Estimated by a model fitted to DFT

film of Nb4N5(001) on Ta3Al2C(100) by surrogate r2SCAN+rVV10 → interfacial work of separation 3.63 J/m^2
film of NbPd3(101) on LiI(111) by surrogate r2SCAN+rVV10 (remark: this method failed a lab check: work of separation) → interfacial work of separation 1.04 J/m^2
film of PtSb(10-10) on cubic La(111) by surrogate r2SCAN+rVV10 → interfacial work of separation 2.55 J/m^2
Pm-3m ThTe(110) on C2/c Nb2O5(100) by surrogate r2SCAN+rVV10 (remark: this method failed a lab check: work of separation) → interfacial work of separation 1.91 J/m^2